formula	symmetry	functional	remark	result
glassy As35Ge35Sb8Se22	-	ML-r2SCAN	a learned potential made the glass	ε(0) 21.2
ZnTiO3	R3c	ML-r2SCAN	-	CBM effective mass 3.2 m₀